Estimated by a model fitted to DFT

According to ML-predicted r2SCAN+rVV10, tetragonal Mo₅Ge₃(100) on a cubic Pd(100) substrate has a W_sep of 3.62 J/m².
According to ML-predicted r2SCAN+rVV10, cubic LaPd₃(100) on an orthorhombic BaAg₂(011) substrate has a W_sep of 2.14 J/m².
At the ML-predicted r2SCAN+rVV10 level, orthorhombic TiSi(001) on a hexagonal ZnS(0001)A substrate (remark: this method failed a lab check: work of separation) shows a W_sep of 1.53 J/m².
According to ML-predicted r2SCAN+rVV10, trigonal Si₃N₄(10-10) on an orthorhombic BaTiO₃(010) substrate has a W_sep of 2.24 J/m².
At the ML-predicted r2SCAN+rVV10 level, hexagonal Nb₂AlC(0001) on a tetragonal Cu₂HgGeS₄(110) substrate (remark: this method failed a lab check: work of separation) shows a W_sep of 3.22 J/m².
At the ML-predicted r2SCAN+rVV10 level, P4/nmm ZrS(001) on Pm-3m Cu3Au(100) shows a W_sep of 1.64 J/m².
According to ML-predicted r2SCAN+rVV10, a Zn(0001)/Mo-terminated cubic perovskite-type SrMoO₃(001) stack (remark: this method has passed no lab check, and failed one on pairs that react) has a W_sep of 1.25 J/m².
At the ML-predicted r2SCAN+rVV10 level, monoclinic Ta₆S(001) on a cubic Ge(111) substrate (remark: this method failed a lab check: work of separation) shows a W_sep of 3.37 J/m².
At the ML-predicted r2SCAN+rVV10 level, P63/mcm Y5Ge3(10-10) on F-43m NbRuSb(110) (remark: this method failed a lab check: work of separation) shows a W_sep of 2.75 J/m².
According to ML-predicted r2SCAN+rVV10, orthorhombic Cu₂GeTe₃(101) on a cubic Rh(111) substrate has a W_sep of 2.45 J/m².
At the ML-predicted r2SCAN+rVV10 level, cubic Nb(111) on an orthorhombic BaMgF₄(010) substrate (remark: this method failed a lab check: work of separation) shows a W_sep of 0.82 J/m².
According to ML-predicted r2SCAN+rVV10, Pm-3m MgPd(100) on P42/mnm MgF2(110) (remark: this method failed a lab check: work of separation) has a W_sep of 0.89 J/m².
At the ML-predicted r2SCAN+rVV10 level, cubic TmTl(111) on a cubic BN(111)A substrate (remark: this method failed a lab check: work of separation) shows a W_sep of 3.06 J/m².
According to ML-predicted r2SCAN+rVV10, Pm-3m LaSn3(110) on P63/mmc RhTe(10-10) has a W_sep of 1.4 J/m².
According to ML-predicted r2SCAN+rVV10, Pm-3m SrMg(110) on Cmcm YGe(010) has a W_sep of 1.51 J/m².
At the ML-predicted r2SCAN+rVV10 level, rhombohedral PtCoO₂(0001) on a trigonal PtSe₂(0001) substrate shows a W_sep of 2.91 J/m².
According to ML-predicted r2SCAN+rVV10, hexagonal NdGa₂(0001) on a trigonal CaMg₂Bi₂(0001) substrate (remark: this method failed a lab check: work of separation) has a W_sep of 1.43 J/m².
At the ML-predicted r2SCAN+rVV10 level, cubic Cr(100) on a cubic ScSb(100) substrate shows a W_sep of 2.41 J/m².
According to ML-predicted r2SCAN+rVV10, cubic RbI(100) on a cubic ZnS(110) substrate has a W_sep of 0.27 J/m².
At the ML-predicted r2SCAN+rVV10 level, Pa-3 RuTe2(100) on P4mm BaTiO3(100) shows a W_sep of 0.52 J/m².
According to ML-predicted r2SCAN+rVV10, tetragonal Ag₂ZnSnS₄(001) on a trigonal CaI₂(0001) substrate has a W_sep of 0.28 J/m².
According to ML-predicted r2SCAN+rVV10, cubic FeNi₃(100) on a tetragonal Cr₅B₃(001) substrate has a W_sep of 6.47 J/m².
According to ML-predicted r2SCAN+rVV10, Pm-3n V3Sn(100) on I4/mcm Ni2B(101) has a W_sep of 4.28 J/m².
At the ML-predicted r2SCAN+rVV10 level, Pm-3m VRh3(111) on Pm-3m TiIr3(111) shows a W_sep of 6.04 J/m².
According to ML-predicted r2SCAN+rVV10, hexagonal NbN(10-11) on a cubic GaAs(110) substrate (remark: this method failed a lab check: work of separation) has a W_sep of 2.4 J/m².
According to ML-predicted r2SCAN+rVV10, monoclinic TaSe₃(001) on a cubic PbF₂(110) substrate (remark: this method failed a lab check: work of separation) has a W_sep of 0.26 J/m².
According to ML-predicted r2SCAN+rVV10, Ca(111) on YAlO3(100) (orthorhombic perovskite structure) (remark: this method failed a lab check: a work of adhesion's change between two substrates) has a W_sep of 1.17 J/m².
According to ML-predicted r2SCAN+rVV10, hexagonal YB₂(10-11) on a cubic La(110) substrate has a W_sep of 1.91 J/m².
According to ML-predicted r2SCAN+rVV10, P-3m1 Sb2Te(0001) on R-3m Ca2PI(0001) (remark: this method failed a lab check: work of separation) has a W_sep of 0.18 J/m².
According to ML-predicted r2SCAN+rVV10, tetragonal Ta₂Si(211) on a cubic SmRh(110) substrate has a W_sep of 3.23 J/m².
According to ML-predicted r2SCAN+rVV10, cubic SrMg(110) on a cubic ScB₁₂(110) substrate has a W_sep of 2.72 J/m².
At the ML-predicted r2SCAN+rVV10 level, trigonal SiTe₂(0001) on a rhombohedral CuAlO₂(11-20) substrate (remark: this method failed a lab check: work of separation) shows a W_sep of 0.49 J/m².